tetragonal ZnHfCrO6 in P-42_1m, #113, (001) slab by ML-DFT-r2SCAN => ionization potential 7.47 eV
tetragonal Ba4Sb2Se in I-42d, #122, (100) slab by ML-DFT-r2SCAN => ionization potential 3.43 eV